Properties predicted by machine learning for possibly hypothetical materials (not simulated directly)

RuRe3 deposited on HfSiO4 was studied in ML-DFT (r2SCAN) (remark: a learned potential made the glass; this method failed a lab check), where its effective metal work function equals 4.5 eV.
crystalline TaWN2 deposited on ZrO2 was studied in ML-DFT (r2SCAN) (remark: a learned potential made the glass; this method failed a lab check), where its effective metal work function equals 4.4 eV.
Within ML-DFT (r2SCAN), crystalline AlTc deposited on ZrO2 (remark: a learned potential made the glass; this method failed a lab check) is found to have an effective metal work function of 4.0 eV.
crystalline W3Al deposited on Al2O3, interfacial oxygen 4.5 nm⁻² was studied in ML-DFT (r2SCAN) (remark: a learned potential made the glass; this method failed a lab check), where its effective metal work function equals 4.4 eV.
Within ML-DFT (r2SCAN), crystalline MgSiN2 deposited on HfO2, interfacial oxygen 2 nm⁻² (remark: a learned potential made the glass; this method failed a lab check) is found to have an effective metal work function of 4.0 eV.
Cu3Ga deposited on ZrO2 was studied in ML-DFT (r2SCAN) (remark: a learned potential made the glass; this method failed a lab check), where its effective metal work function equals 4.1 eV.
crystalline NbAlN2 on amorphous ZrO2 was studied in ML-DFT (r2SCAN) (remark: a learned potential made the glass; this method failed a lab check), where its effective metal work function equals 3.8 eV.
Within ML-DFT (r2SCAN), AuBa on amorphous Al2O3 with 7 O/nm² between them (remark: a learned potential made the glass; this method failed a lab check) is found to have an effective metal work function of 3.8 eV.
crystalline Tc3Ti deposited on Al2O3 was studied in ML-DFT (r2SCAN) (remark: a learned potential made the glass; this method failed a lab check), where its effective metal work function equals 4.4 eV.
Within ML-DFT (r2SCAN), Sr3Ba deposited on HfO2 (remark: a learned potential made the glass; this method failed a lab check) is found to have an effective metal work function of 3.2 eV.
Within ML-DFT (r2SCAN), Pd3Tc on amorphous HfO2 (remark: a learned potential made the glass; this method failed a lab check) is found to have an effective metal work function of 4.6 eV.
AgCd deposited on ZrO2, interfacial oxygen 7 nm⁻² was studied in ML-DFT (r2SCAN) (remark: a learned potential made the glass; this method failed a lab check), where its effective metal work function equals 5.3 eV.